Learned estimates of DFT results for known or invented materials (not simulated directly).

Formula  Theory  Remark  Barrier height Φ_Bn [eV]
TiSe₂/1L-h-BN contact  ML-r²SCAN+rVV10 with HSE06 band edges  this method failed a lab check  3.99
Ti₃C₂Cl₂/1L-BiOCl contact  ML-r²SCAN+rVV10 with HSE06 band edges  this method failed a lab check  -0.02